Mo6OBr3I7 (space group R32) was studied in ML-r2SCAN+rVV10, where its K_0 equals 14 GPa.

Sc5Y2 (space group C2/m) was studied in ML-r2SCAN meta-GGA, where its K_0 equals 48 GPa.

ordered Mg0.5Zn0.5Te0.375Se0.375S0.25 (space group P-1) was studied in ML-r2SCAN meta-GGA, where its K_0 equals 50 GPa.

CaSr2VF8 (space group P2/m) was studied in ML-r2SCAN+U, where its K_0 equals 74 GPa.

Ti3Ag6Sb5Pd4Au (space group Pnma) was studied in ML-r2SCAN+rVV10, where its K_0 equals 116 GPa.

Within ML-r2SCAN meta-GGA, Sc5HfC5 (space group Cm) is found to have a K_0 of 137 GPa.

SnMnSeS (space group Pmc21) was studied in ML-r2SCAN+rVV10, where its K_0 equals 35 GPa.

ordered Hf0.25Ti0.75Cu3Rh4 (space group I-42m) was studied in ML-r2SCAN meta-GGA, where its K_0 equals 213 GPa.

Sn6MgZn8 (space group Fm-3m) was studied in ML-r2SCAN meta-GGA, where its K_0 equals 56 GPa.

K2Re3Se6 (space group C2/c) was studied in ML-r2SCAN meta-GGA, where its K_0 equals 32 GPa.

Within ML-r2SCAN+U, Rb2CrO4 (space group Fddd) is found to have a K_0 of 28 GPa.

Nb2Al3B6Mo (space group R-3m) was studied in ML-r2SCAN meta-GGA, where its K_0 equals 213 GPa.

Within ML-r2SCAN meta-GGA, RbMo3S3 (space group Pm-3m) is found to have a K_0 of 59 GPa.

Within ML-r2SCAN+rVV10, Ta2Si2Sb4S5 (space group I41/acd) is found to have a K_0 of 59 GPa.

KZnF3 (space group R-3m) was studied in ML-r2SCAN+U, where its K_0 equals 68 GPa.

Within ML-r2SCAN meta-GGA, CsSr(CO3)2 (space group C2/c) is found to have a K_0 of 40 GPa.

WNiB (space group C2/m) was studied in ML-r2SCAN meta-GGA, where its K_0 equals 326 GPa.

SrCo4Ga2 (space group P42/mnm) was studied in ML-r2SCAN meta-GGA, where its K_0 equals 98 GPa.

Ca2Ag5Al4 (space group Fmmm) was studied in ML-r2SCAN meta-GGA, where its K_0 equals 70 GPa.

AgMg2BiSe4 (space group Pmn21) was studied in ML-r2SCAN meta-GGA, where its K_0 equals 42 GPa.

Pr2BiSbMo4O18 (space group C2/c) was studied in ML-r2SCAN meta-GGA, where its K_0 equals 58 GPa.

Within ML-r2SCAN meta-GGA, Zr4Zn2Hf (space group Fd-3m) is found to have a K_0 of 104 GPa.

Within ML-r2SCAN+U, Ti18Ta2O41 (space group C2) is found to have a K_0 of 195 GPa.

Within ML-r2SCAN meta-GGA, MnTi5N6 (space group C2/m) is found to have a K_0 of 276 GPa.